Machine-learning estimates, not calculations

Calculations on O on Si's site next to Sc on Si's site in 4H-SiC (space group P63mc) with surrogate hybrid DFT (HSE06) (remark: shallow levels aren't counted) yield a (+/0) thermodynamic transition level above the valence band edge of 1.04 eV.